Surrogate-model predictions

Compound & Space group & Case & Method & Remark & +2/0 level, VBM-referenced [eV] \\
\hline
HfO2 & Pca21 & nearest-neighbour pair of one Li atom in an interstitial position and the K_i defect & ML-estimated HSE06 & shallow levels aren't counted & 5.22 \\